Estimates for ideal, clean interfaces

crystal & functional & remark & work of separation W_sep [J/m^2] \\
\hline
Mn2Au(001)/ZnTe(110) & estimated r²SCAN+rVV10 & this method failed a lab check: work of separation & 1.39 \\
Sb2Te(0001)/CoSi(100) & estimated r²SCAN+rVV10 & - & 1.19 \\
Pnma Cr3C(010) on Fm-3m BaF2(111) & estimated r²SCAN+rVV10 & this method failed a lab check: work of separation & 1.07 \\
ErMg(100)/InAs(100) & estimated r²SCAN+rVV10 & this method failed a lab check: work of separation & 2.81 \\